Properties predicted by machine learning.

[ML-PBEsol+SOC] trigonal Lu₃AlC (P3̄m1): intrinsic resistivity at 300 K = 59 μΩ-cm
[ML-r2SCAN] tetragonal Hf₂N (dihafnium nitride) (I4₁/amd): intrinsic resistivity at 300 K = 38.3 μΩ-cm